Estimates, from a fitted model

# ML-estimated Debye temperature [kelvin]; ML-estimated highest zone-center phonon frequency [cm⁻¹]
Ho₆Mn₀.₂Cd₀.₈Te₂ is 202 179
Ga₃GeTe₂ is 225 279
In₄Pd₁₅ is 276 198
Cu₂GaNb is 297 236
MgNiO₅Y₂ is 500 741
Ta0.88Re0.12 is 275 189
H₃Hf₂NiRh₂Zr is 313 966
BrMo₃Se₃ is 189 321
In₂Ru₂Sr is 223 225
F₅GaH₂O₂Te₆ [P2₁/c] is 199 1432
CrH₂Rh₄Se₃ is 274 908
Ag₀.₉₅Cu₀.₀₅BiSe₁.₆S₀.₂Te₀.₂ is 165 229
BaRu2 is 157 262
Ti₀.₆₃Nb₀.₃₇C is 845 672
CuOWY is 316 485
MgMo₄O₂₀SSi₂ is 410 1218
Co₂OZr is 433 417
Y₀.₂Gd₀.₈Pd₃As₂ is 229 233
Cs₂Ni₃S₄ is 181 410
Ni₂PtSn is 328 231
BaGe₅Ni₉ is 335 300
ClSbY is 239 244
Li2MgIn [Fm-3m] is 300 329
GdMoSi [Pnma] is 311 347